| compound | symmetry | case | theory | remark | result |
|---|---|---|---|---|---|
| YHfSnAs3 (yttrium hafnium tin arsenide) | P21/m, #11 | - | ML-r2SCAN meta-GGA | - | ω_p 1.52 eV |
| GaAl4As5 | Imm2 | Al on Ga's site, in the growth that favours it most | ML-r2SCAN+rVV10 with HSE06 band edges | further charges may be stable | defect formation energy E^f for a mid-gap Fermi level -0.04 eV |
| glassy 88.8HfO2–9.2SiO2–2Al2O3 (mol%) | - | - | ML-r2SCAN with HSE06's shift | a learned potential made the glass; this method failed a lab check | estimated Tauc gap 5.57 eV |
| MgB4O7 (magnesium tetraborate) | P6122, #178 | oxygen self-interstitial (O_i), at the chemical potential limit most favorable to the defect | ML-r2SCAN with HSE06 band edges | further charges may be stable | defect formation energy E^f for a mid-gap Fermi level 3.91 eV |
| glassy Ag20In38Se42 | - | - | ML-r2SCAN+rVV10 | a learned potential made the glass | formation energy E_f -0.36 eV atom⁻¹ |
| Cs-Al-Sn-Ir compound CsAlSn4Ir | I-4m2, #119 | (112)-oriented surface | ML-r2SCAN meta-GGA | - | work function Φ 3.61 eV |
| Ru (ruthenium) | Fm-3m, #225 | dilute solid solution of vanadium | ML-r2SCAN meta-GGA | - | solution energy relative to the elemental solute -0.92 eV |
| MgMnRhSiY2 | I-4m2, #119 | (001)-oriented surface | ML-r2SCAN meta-GGA | - | work function Φ 2.94 eV |
| Pt (001) on a Mo2N (100) substrate | - | - | ML-r2SCAN+rVV10 | this method failed a lab check | separation work 4.22 J m⁻² |
| Sn4As3 on a GaN (10-10) substrate | - | - | ML-r2SCAN with HSE06 band edges | this method failed a lab check | Schottky barrier Φ_n 0.92 eV |
| Fd-3m Bi2Ir2O7 (100)/F-43m SiGe (110) interface | - | - | ML-r2SCAN+rVV10 | this method failed a lab check | ideal work of separation (W_sep) 2.88 J m⁻² |
| amorphous Si83Sr17 oxide | - | - | an ML model of a learned potential | - | mass density ρ_m 2.61 g/cm3 |
| NaTl7U2O10 (sodium thallium uranium oxide) | P1, #1 | nitrogen substituting for oxygen (NO) | an ML model of the study of a defect (r2SCAN, against HSE06's band edges) | further charges may be stable | defect formation energy at mid-gap under the most favorable growth conditions 3.15 eV |
| glassy As24Ga13Ge63 | - | - | ML-r2SCAN+D3 | a learned potential made the glass | energy of formation -0.17 eV atom⁻¹ |
| ZrTeSe | P3m1 | (01-13) surface | ML-r2SCAN meta-GGA | - | surface energy σ 0.31 J m⁻² |
| GdIrSi (gadolinium iridium silicide) | I41md, #109 | - | ML-HSE06 hybrid DFT | - | estimated band gap 0.00 eV |
| Na2TeH4Se3O3 | P-1 | - | ML-r2SCAN+rVV10 | - | E_f -0.97 eV atom⁻¹ |
| Nd2DyHo2S7 (neodymium dysprosium holmium sulfide) | Pm, #6 | - | ML-r2SCAN meta-GGA | - | rigidity modulus 42.5 GPa |
| Al3Au in contact with a-Al2O3 | - | - | ML-r2SCAN meta-GGA | a learned potential made the glass; this method failed a lab check | effective metal work function 3.65 eV |
| In0.625Al0.125Ga0.25As–Al0.3125In0.6875P heterointerface on a (001) InAs substrate | - | - | ML-HSE06 + spin-orbit coupling | this method failed a lab check | VBO (In0.625Al0.125Ga0.25As − In0.6875Al0.3125P) 0.32 eV |
| Si0.34375Ge0.5625Sn0.09375–AlSb0.0625As0.9375 heterointerface on a (001) Si0.40625Ge0.59375 substrate | - | - | ML-HSE06 + spin-orbit coupling | this method failed a lab check | CBO (AlAs0.9375Sb0.0625 − Si0.34375Ge0.5625Sn0.09375) -0.08 eV |
| AlH (aluminum hydride) | Fm-3m, #225 | - | ML-r2SCAN meta-GGA | - | estimated band gap 0.00 eV |
| Mg6ScZr5N12 (magnesium scandium zirconium nitride) | P2/c, #13 | - | ML-r2SCAN meta-GGA | - | bulk modulus B_0 186 GPa |
| amorphous Si43Hf20Te37 | - | - | ML-r2SCAN+rVV10 | a learned potential made the glass | material density 5.88 g/cm3 |